Surrogate-model predictions

With surrogate HSE, we obtain for the Vac$_{Si}$-Al$_{Si}$ complex in quartz (silica) in P3$_2$21 a binding energy (positive if they attract) (between neutral defects) of 1.82 eV. With estimated HSE, we obtain for Mg on C's site next to interstitial Li in 4H-SiC in P63mc a binding energy (positive if they attract) (Mg_C(-2) + Li_i(+1) → Mg_C–Li_i(-1)) of 1.84 eV. With estimated HSE, we obtain for the O$_{Hf}$-Ba$_{Hf}$ complex in monoclinic hafnium oxide a binding energy (positive if they attract) (Ba_Hf(-2) + O_Hf(-4) → Ba_Hf–O_Hf(-6)) of -0.21 eV. With surrogate HSE, we obtain for a vanadium interstitial defect paired with a magnesium atom occupying a titanium lattice site in tetragonal strontium titanate a binding energy (positive if they attract) (Fermi level at the host's own trapped hole's level) of 0.45 eV. With estimated HSE, we obtain for the Ni$_{i}$-Y$_{Ga}$ complex in β-gallium oxide in C2/m (remark: shallow levels aren't counted) a transition level above valence band (+2/+1) of 2.48 eV. With estimated HSE, we obtain for the Cd$_{Al}$-Ca$_{Al}$ complex in aluminum nitride (remark: shallow levels aren't counted) a transition level above valence band (-1/-2) of 1.86 eV. Calculations on the Cr$_{i}$-Al$_{Si}$ complex in zircon-type ZrSiO$_4$ with estimated HSE (remark: shallow levels aren't counted) yield a transition level above valence band (+2/+1) of 2.3 eV. With estimated HSE, we obtain for the Be$_{i}$-S$_{Ge}$ complex in zinc-blende SiGe (compositionally ordered alloy) a binding energy (positive if they attract) (S_Ge(+2) + Be_i(0) → S_Ge–Be_i(+2)) of 0.61 eV. With estimated HSE, we obtain for interstitial Cr next to interstitial Mn in C in Fd-3m a binding energy (positive if they attract) (between neutral defects) of 3.4 eV. Calculations on Lu on Zr's site next to S on O's site in monoclinic ZrO2 in P21/c with ML-estimated HSE yield a binding energy (positive if they attract) (Lu_Zr(-1) + S_O(+4) → Lu_Zr–S_O(+3)) of 1.1 eV. Calculations on B on Ge's site next to interstitial Mn in diamond-cubic Ge in Fd-3m with ML-HSE yield a binding energy (positive if they attract) (between neutral defects) of 1.09 eV. With surrogate HSE, we obtain for the N$_{O}$-Ge$_{Ga}$ complex in monoclinic IGZO in P2/m (compositionally ordered alloy) a binding energy (positive if they attract) (Fermi level at mid-gap) of 0.11 eV. Calculations on a vanadium interstitial defect paired with a fluorine atom occupying an oxygen lattice site in wurtzite beryllium oxide in P6$_3$mc with estimated HSE yield a binding energy (positive if they attract) (F_O(+1) + vanadium_i(0) → F_O–vanadium_i(+1)) of 1.03 eV. Calculations on the Ti$_{Zr}$-N$_{O}$ complex in monoclinic HZO in Pc (compositionally ordered alloy) with ML-estimated HSE (remark: shallow levels aren't counted) yield a transition level above valence band (-1/-2) of 4.2 eV. With ML-estimated HSE, we obtain for the C$_{i}$-Sn$_{Ga}$ complex in gallium nitride (remark: shallow levels aren't counted) a transition level above valence band (0/-1) of 3.2 eV. With surrogate HSE, we obtain for the Ga$_{N}$-As$_{N}$ complex in sinoite (disilicon dinitride oxide) a binding energy (positive if they attract) (As_N(0) + Ga_N(0) → As_N–Ga_N(0)) of 0.58 eV. With surrogate r²SCAN, we obtain for C migration by the vacancy mechanism in Si3N4 in P63/m (β-phase, on N's site, paired with a vacancy of N, charge 0) a migration barrier of 4.79 eV. Calculations on the Cu$_{i}$-N$_{O}$ complex in bixbyite indium oxide in Ia$\bar{3}$ with surrogate HSE yield a binding energy (positive if they attract) (N_O(+2) + Cu_i(+2) → N_O–Cu_i(+4)) of -0.86 eV. Calculations on the S$_{O}$-B$_{Al}$ complex in sapphire (alumina) with estimated HSE yield a binding energy (positive if they attract) (B_Al(0) + S_O(+2) → B_Al–S_O(+2)) of 1.94 eV. With ML-estimated HSE, we obtain for the Ti$_{Si}$-Pd$_{Si}$ complex in silicon (remark: shallow levels aren't counted) a transition level above valence band (+1/0) of 0.31 eV. With ML-estimated HSE, we obtain for Al on Ga's site next to Be on Ga's site in zinc-blende GaAs in F-43m a binding energy (positive if they attract) (Fermi level at the valence band's top) of -0.02 eV. With surrogate HSE, we obtain for the Mg$_{Sn}$-Mg$_{Sn}$ complex in rutile tin dioxide in P4$_2$/mnm (remark: shallow levels aren't counted) a transition level above valence band (-3/-4) of 2.66 eV. Calculations on Bi migration by the interstitial mechanism in GeO2 in P3121 (α-quartz, charge +5) with estimated r²SCAN yield a migration barrier of 1.41 eV. With ML-estimated HSE, we obtain for a vanadium interstitial defect paired with a rhenium atom occupying a gallium lattice site in gallium phosphide a binding energy (positive if they attract) (Re_Ga(0) + vanadium_i(0) → Re_Ga–vanadium_i(0)) of 1.1 eV.